ML estimates for possibly hypothetical materials (not simulated directly).

(112)-oriented orthorhombic ScSbSe$_{3}$ surface (Pnma, orthorhombic)
functional: ML-RPBE
adsorption energy of H by RPBE: 0.68 eV

LaFeO3 (I4/mcm), (100) surface
functional: ML-r²SCAN
adsorption energy of H by r2SCAN: -0.54 eV

Au2GeW (Pmc21), (100) surface
functional: ML-RPBE
adsorption energy of H by RPBE: -0.02 eV

(20-1)-oriented monoclinic Pa$_{6}$Al$_{3}$Ga surface (P2$_{1}$/m, monoclinic)
functional: ML-RPBE
adsorption energy of H by RPBE: -0.70 eV

(001)-oriented tetragonal YCr$_{2}$Si$_{2}$ surface (I4/mmm, tetragonal)
functional: ML-RPBE
adsorption energy of CH3 by RPBE: 0.26 eV

NiSc4S8 (P-1), (-112) surface
functional: ML-RPBE
adsorption energy of O by RPBE: 1.23 eV

(114)-oriented tetragonal Hf$_{3}$Sc$_{4}$Ga surface (I4/mmm, tetragonal)
functional: ML-RPBE
adsorption energy of H by RPBE: -1.05 eV

SrCa3Ru2O8 (Iba2), (211) surface
functional: ML-RPBE
adsorption energy of CO by RPBE: -1.72 eV

ZrRhGe (Pnma), (210) surface
functional: an ML model of the study of adsorption in HSE06+D4 (starting from r2SCAN's structures)
adsorption energy of O by HSE06+D4: -1.30 eV

Hf3Sb (I-4), (110) surface
functional: ML-r²SCAN
adsorption energy of H2O by r2SCAN: -1.07 eV

O3GeN2 (P63/mmc), (10-10) surface
functional: ML-RPBE
adsorption energy of CO by RPBE: -0.46 eV

(100)-oriented cubic Fe$_{3}$Ir surface (Pm-3n, cubic)
functional: an ML model of the study of adsorption in HSE06 (starting from r2SCAN's structures)
adsorption energy of S by HSE06: -2.39 eV